| formula | space group | system | method | remark | result |
|---|---|---|---|---|---|
| KTaO3/Ba0.5Pb0.5TiO3 on BiScO3(001) | - | - | an ML model of a dielectric-dependent hybrid with spin–orbit coupling | this method failed a lab check | VBO (KTaO₃ relative to Ba₀.₅Pb₀.₅TiO₃) -0.8 eV |
| P₂ReTa | P-6m2, no. 187 | - | ML-r2SCAN+D4 | - | bulk modulus B 231 GPa |
| AlRhCl6 | C2 | - | ML-hybrid DFT (HSE06) | - | predicted band-gap energy 3.5 eV |
| B₈Cu₄Ti₅(0 1 0) slab | Immm, no. 71 | - | ML-DFT (r2SCAN) | - | surface formation energy 2.2 J m⁻² |
| NdCoB | P4/nmm | - | ML-DFT (PBEsol) | - | G 47 GPa |
| crystalline Ta3AlN4 on amorphous ZrO2 | - | - | ML-DFT (r2SCAN) | a learned potential made the glass | work of separation W_sep without relaxation 2.3 J m⁻² |
| Al₀.₅Ta₀.₅O₁.₄₅N₀.₃₆ on top of InGaAs₂ | - | - | ML-r2SCAN with hybrid band edges | a learned potential made the glass; this method failed a lab check | conduction band offset (barrier for electrons) 2.1 eV |
| Ca2CuLiN2 | P42/mnm | (101) surface | ML-DFT (PBEsol) | - | surface formation energy 1.0 J m⁻² |
| crystalline Rh₃Ti on top of HfO₂ | - | - | ML-DFT (r2SCAN) | a learned potential made the glass; this method failed a lab check | gate electrode EWF 4.5 eV |
| KCuCl3 | Pnma | - | ML-r2SCAN+U+rVV10 | - | effective mass of holes 4 m₀ |
| crystalline HfTaN₂ on top of SiO₂ | - | - | ML-DFT (r2SCAN) | a learned potential made the glass; this method failed a lab check | gate electrode EWF 4.5 eV |
| V₃Pd/GaN(10-10) | - | - | ML-DFT (r2SCAN) | - | interfacial energy γ 1.3 J m⁻² |
| BiSi3P2 | P1 | Se on P's site | ML-r2SCAN with HSE06 band edges | further charges may be stable | (0/-) thermodynamic transition level above the valence band edge 0.9 eV |
| Si₃Ge(210) [diamond structure (310)] contacted by PdCoO₂(0001) | - | - | ML-r2SCAN+rVV10 with HSE06 band edges | this method failed a lab check | electron injection barrier 0.5 eV |
| Ni(001) coating on MgTiO₃(10−14) | - | - | ML-r2SCAN+rVV10 | this method failed a lab check | work of separation W_sep 1.5 J m⁻² |
| ordered ZnSe₀.₇₅S₀.₂₅(0 1 1) slab | I2₁2₁2₁, no. 24 | from the bulk band edges | ML-hybrid DFT (HSE06) | - | ionization energy 6.4 eV |
| FePdRe₂(2 2 1) slab | Fm-3m, no. 225 | - | ML-DFT (r2SCAN) | - | surface formation energy 2.3 J m⁻² |
| ordered Sc₀.₂₅Al₀.₇₅N | Cm, no. 8 | Si_{Al} defect | ML-DD-RSH-CAM | further charges may be stable | (+/0) thermodynamic transition level above the valence band edge 5.2 eV |
| non-crystalline Hf₀.₆₈Si₀.₂₁Ti₀.₁₁O₂ | - | - | ML-r2SCAN with HSE06's shift | a learned potential made the glass; this method failed a lab check | predicted E_Tauc 4.4 eV |
| Ni2P | Pnma | (100) surface | ML-DFT (r2SCAN) | - | vacuum work function 5.0 eV |
| Ac2Ir2Zn | Immm | - | ML-r2SCAN, from the Fermi surface | - | directionally averaged Drude plasma energy 3.9 eV |
| microcline (AlKO₈Si₃) | - | - | ML-DFT (r2SCAN) | - | effective mass of holes 9 m₀ |
| a-Co₁₁Pd₃₅Zr₅₄ | - | - | ML-DFT (r2SCAN) | a learned potential made the glass | formation energy -0.4 eV per atom |
| As₈BiCo₄Mn₆V | P-42₁m, no. 113 | - | ML-r2SCAN+rVV10 | - | G 43 GPa |
| interface of ZnSe with In₀.₁₂₅Ga₀.₈₇₅As₀.₆₈₇₅P₀.₃₁₂₅, (001) orientation, at the in-plane lattice constant of GaAs | - | - | ML-HSE06 with spin–orbit coupling | this method failed a lab check | CBO (In₀.₁₂₅Ga₀.₈₇₅As₀.₆₈₇₅P₀.₃₁₂₅ relative to ZnSe) -0.1 eV |
| WSi₂(110)/single-layer MoSi₂N₄ junction | - | - | ML-r2SCAN+rVV10 | - | ideal work of separation (unrelaxed) 0.4 J m⁻² |
| Nb₃RuYb(1 0 0) slab | I4mm, no. 107 | - | ML-DFT (r2SCAN) | - | surface formation energy 1.9 J m⁻² |
| CaMg₇Mo₈O₃₂ | Cc, no. 9 | - | ML-r2SCAN+U | - | static dielectric constant ε_0 9 |
| Zn₂SnO₄(010) [spinel (110)] contacted by body-centered cubic W(110) | - | - | ML-r2SCAN+rVV10 with HSE06 band edges | this method failed a lab check | electron injection barrier -0.1 eV |
| Ti3AlC2 on InP(001) | - | - | ML-DFT (r2SCAN) | - | interfacial energy γ -1.0 J m⁻² |
| O₂₄P₆Sn₅Zn(11-20) slab | R3, no. 146 | - | ML-r2SCAN+U | - | surface formation energy 0.8 J m⁻² |
| Tc₃Ru on top of Al₂O₃, interfacial oxygen 4.5 nm⁻² | - | - | ML-DFT (r2SCAN) | a learned potential made the glass | work of separation W_sep without relaxation 2.0 J m⁻² |